These calculated values have been blurred a little, so none is exact.

Checked the approximate r²SCAN+rVV10 work of separation for the interface between Bi(0001) and molybdenum disilicide-type WSi2(110) and got 1.1 J/m².
The approximate r²SCAN (VASP, on a learned potential's structure, cutoff ev: 450, mesh ang: 32, semicore: True) data give the segregation energy per defect for a Σ7(123) grain boundary in Mo with O in hole 1 as about -2.90 eV.
Here the electron barrier for a film of Ta2C(10-10) on CaO(100) (remark: this method failed a lab check: a barrier's change between two metals on one substrate) is given by approximate r²SCAN+rVV10 with HSE06 band edges as 1.01 eV.
For the segregation energy per defect of a Σ9(114) boundary in tungsten with oxygen segregated to interstitial site 1, approximate HSE06 (Ansatz, on a learned potential's structure, coarse mesh) yields about -1.96 eV.
For crystalline Nb3TiN4 in contact with a-HfO2, with 2 O/nm² at the interface (remark: a learned potential made the glass), the approximate r²SCAN unrelaxed work of separation is about 4.5 J/m².
For the vacancy–sodium complex (V_F–Na_Ca) in cubic CaF2 (#225), the binding energy (positive if they attract) (Na_Ca(0) + v_F(+1) → Na_Ca–v_F(+1)) at the approximate HSE06 level of theory is 0.41 eV.
Result for the vacancy–hafnium complex (V_O–Hf_La) in A-La2O3 (remark: a level of Hf_La(0) may be missing), approximate HSE06 level, binding energy (positive if they attract) (between neutral defects): about -0.1 eV.
Density functional theory with approximate HSE06 puts the binding energy (positive if they attract) (between neutral defects) for La on Al's site next to a vacancy of Al in α-Al2O3 (R-3c) (remark: La_Al–v_Al(0) can rearrange into a lower defect; the host may rearrange around La_Al–v_Al(0); La_Al–v_Al can rearrange into a lower defect; v_Al can rearrange into a lower defect) at 3.07 eV.
Using approximate dielectric-dependent hybrid + spin-orbit coupling, we find that the hole barrier from the first layer into the second for β-Ga2O3/β-(AlxGa1−x)2O3 (x = 0.375), pseudomorphic on β-AlGaO3(−201) (remark: this method failed a lab check: barrier for holes) is 0.03 eV.
At the approximate r²SCAN level, the transition level above valence band (+4/+2) for N on O's site next to a vacancy of O in cubic Sc2O3 (Ia-3) is 0.9 eV.
For a system consisting of the ZnPS3/PtSSe vdW heterojunction (remark: this method failed a lab check: barrier for holes), the approximate r²SCAN+rVV10 with HSE06 band edges hole barrier from the lower sheet into the upper is about 1.14 eV.
For reference, the approximate r²SCAN metastable transition level above valence band (+3/+2) for the zirconium–carbon complex (Zr_Al–C_N) in AlN is -0.5 eV.
Here the segregation energy at the deepest site for Sc in the Ir matrix (T = 750 K) is given by approximate r²SCAN as about -0.7 eV.
In approximate r²SCAN, the segregation energy at the deepest site associated with H-doped hcp-Co at 550 K is about 0.17 eV.
